ML-r2SCAN meta-GGA gives the Rh-Pd-Al compound RhPd₅Al₆ [#65] an imaginary dielectric function ε2(633 nm) of 2.8.
ML-r2SCAN meta-GGA predicts that the Pa-Cr compound PaCr₁₃ [#226] has an imaginary dielectric function ε2(633 nm) of 31.4.
ML-r2SCAN meta-GGA predicts that the In-Ga-Au compound In₉Ga₂Au [#123] has an imaginary dielectric function ε2(633 nm) of 17.0.
ML-r2SCAN meta-GGA gives the Ca-Cu-Zn compound Ca₂Cu₂Zn [#71] an imaginary dielectric function ε2(633 nm) of 8.2.
ML-r2SCAN meta-GGA predicts that ScCaMn2Al4 [Amm2] has an imaginary dielectric function ε2(633 nm) of 20.4.
ML-r2SCAN meta-GGA gives strontium titanium copper selenide (SrTi₂₀CuSe₁₀) [#39] an imaginary dielectric function ε2(633 nm) of 19.2.
ML-r2SCAN meta-GGA predicts that PtSc₄GeO [#63] has an imaginary dielectric function ε2(633 nm) of 17.5.
ML-r2SCAN meta-GGA gives Mg8PdAu2 [C2/m] an imaginary dielectric function ε2(633 nm) of 17.0.
ML-r2SCAN meta-GGA predicts that ScTbCTe [#187] has an imaginary dielectric function ε2(633 nm) of 10.7.
ML-r2SCAN meta-GGA predicts that ordered In₀.₂Ga₀.₈ [#69] has an imaginary dielectric function ε2(633 nm) of 23.0.
ML-r2SCAN+rVV10 gives tantalum telluride (Ta₃Te₂) [#139] an imaginary dielectric function ε2(633 nm) of 17.1.
ML-r2SCAN meta-GGA predicts that Sc6Zn3Ge3N2 [Amm2] has an imaginary dielectric function ε2(633 nm) of 17.1.